Surrogate-model predictions for known or invented materials (not simulated directly)

Crystal, Theory, Remark, Work of separation [J/m²]
R-3m CaGa2As2(10-14)/Pnma BaCO3(101), ML-r²SCAN+rVV10, this method failed a lab check, 0.62
Fm-3m Pt(111)/I-4 ZnB2Se4(100), ML-r²SCAN+rVV10, this method failed a lab check, 1.67
"Pbcn V2C(110)/P4_2/mnm RuO2(110), lattice match 2", ML-r²SCAN+rVV10, this method failed a lab check, 5.88
R-3m KPrTe2(0001)/R3c Ag3AsSe3(11-20), ML-r²SCAN+rVV10, this method failed a lab check, 0.51